## La2RhSb4 in P-4m2, No. 115
ML-r2SCAN+rVV10 results
lowest plasmon energy: 14.2 eV

## SrFeBaRu2 in Cmm2, No. 35
ML-r2SCAN results
ε″ (interband, 1.5 eV): 18.9

## Hg3ZnTe4 in P-43m, No. 215, tellurium-on-zinc antisite (TeZn)
ML-r2SCAN+rVV10 with HSE06 band edges results
remark: further charges may be stable
(+1/0) CTL below the CBM: 0.26 eV

## CaIn2P2 (0001)/YScO3 (001) heterojunction, coincidence cell 2
ML-r2SCAN+rVV10 with HSE06 band edges results
band offset CBM(CaIn2P2) − CBM(YScO3): -1.98 eV

## C16H11Br4CsO6 in P-1, No. 2
ML-r2SCAN + SOC results
CB spin-splitting coefficient α: 0.0000 eV Å

## C5Li6AgNO3 in Amm2, No. 38
ML-r2SCAN+rVV10 results
energy offset between the first and second valence bands: 0.336 eV

## PbVO3Br in Pnma, No. 62, (100)-oriented surface
ML-r2SCAN+rVV10 results
predicted surface bandgap Eg: 1.99 eV

## Ni4Ge in Imma, No. 74
ML-r2SCAN results
total magnetic moment per atom: 0.106 μB/atom

## K2AgF4 in I4/mmm, No. 139
ML-r2SCAN results
B/G ratio: 3.04

## La2UCoNi9 in P3m1
ML-r2SCAN results
Debye sound velocity vD: 2.51 km s⁻¹

## SrMg3Pt in P21/m, No. 11
ML-r2SCAN results
hyperbolic bandwidth: 0.000 eV

## TaNbO4 in I41md, (321) surface
ML-r2SCAN results
directionally averaged tensile surface stress: 0.27 N/m

## MnAg2Pt5 in I4/mmm, No. 139
ML-r2SCAN results
elastic constant C11: 260 GPa

## MnCo2Pt in P4/mmm, No. 123
ML-r2SCAN results
real dielectric function ε1(633 nm): 0.0

## As8Se3 in R-3m, No. 166
ML-r2SCAN+rVV10 results
elastic constant C33: 27 GPa

## ScZrB24 in R-3m, No. 166
ML-r2SCAN results
total magnetic moment per atom: 0.000 μB/atom

## CaGeCoF6 in P-31c, No. 163
ML-r2SCAN+U results
zero-point energy: 44.9 meV atom⁻¹

## W2NiPt3 in Pmmm, No. 47
ML-r2SCAN results
elastic constant C66: 191.9 GPa

## Y5V3Pt2Au3 in Cmmm, No. 65
ML-r2SCAN results
absolute DOS spin polarization at EF: 0.3 %

## Co32Si15B in Pm, No. 6
ML-r2SCAN results
R at λ = 450 nm: 48.5 %

## V (110)/rhombohedral trifluoride-structured AlF3 (10−10)
ML-r2SCAN+rVV10 results
interlayer distance at the interface: 1.70 angstrom

## Ge/In0.0625Al0.125Ga0.8125As heterojunction, strained to Si (001)
ML-HSE06 + SOC results
predicted Eg(In0.0625Al0.125Ga0.8125As): 1.08 eV

## C14H18O4 in P21, No. 4
ML-r2SCAN+rVV10 results
specific heat at constant volume at 298 K: 1.22 J g⁻¹ K⁻¹

## Sr2MnH6 in Fm-3m
ML-r2SCAN results
spin polarization of the current: -98 %